Estimated by a model fitted to DFT

compound & space group & case & method & result \\
\hline
rutile tin dioxide & P4₂/mnm & Hᵢ–Niᵢ complex & ML-predicted HSE & binding energy (positive if they attract) (H_i(+1) + Ni_i(0) → H_i–Ni_i(+1)) 0.35 eV \\
4H-silicon carbide & P6₃mc & Be_C–Hᵢ complex & surrogate HSE & binding energy (positive if they attract) (Be_C(-1) + H_i(+1) → Be_C–H_i(0)) 2.13 eV \\
α-quartz silica & P3₂21 & F_O–Nb_Si complex & ML-estimated HSE & binding energy (positive if they attract) (between neutral defects) 2.3 eV \\
theta-alumina & - & Cd_Al–Nb_Al complex & surrogate HSE & binding energy (positive if they attract) (Cd_Al(-1) + Nb_Al(0) → Cd_Al–Nb_Al(-1)) 0.19 eV \\
zinc blende indium phosphide & F4̄3m & B_In–v_In complex & surrogate HSE & binding energy (positive if they attract) (B_In(0) + v_In(0) → B_In–v_In(0)) 0.16 eV \\
calcium fluoride & Fm3̄m & Be_Ca–Cuᵢ complex & ML-predicted HSE & binding energy (positive if they attract) (Be_Ca(-2) + Cu_i(-1) → Be_Ca–Cu_i(-3)) 0.82 eV \\
baddeleyite (zirconia) & - & Al_Zr–Crᵢ complex & ML-predicted HSE & binding energy (positive if they attract) (between neutral defects) 4.04 eV \\
monoclinic HfO2 & P21/c & B on Hf's site next to Sc on Hf's site & ML-predicted HSE & binding energy (positive if they attract) (Fermi level at the host's own trapped hole's level) 0.79 eV \\
CuAu-I ordered InGaAs₂ & P4̄m2 & Li_In–Nb_In complex, alloy with ordered site occupancy & ML-HSE & binding energy (positive if they attract) (Fermi level at the conduction band's bottom) 0.46 eV \\
IGZO & P2/m & K_In–Si_In complex, alloy with ordered site occupancy & ML-predicted HSE & binding energy (positive if they attract) (K_In(+1) + Si_In(+1) → K_In–Si_In(+2)) 0.75 eV \\
wurtzite AlN & P63mc & interstitial Be next to interstitial N & surrogate HSE & binding energy (positive if they attract) (Be_i(+2) + N_i(0) → Be_i–N_i(+2)) 1 eV \\
zinc blende gallium arsenide & F4̄3m & Coᵢ–Oᵢ complex & ML-HSE & binding energy (positive if they attract) (Fermi level at the valence band's top) 0.27 eV \\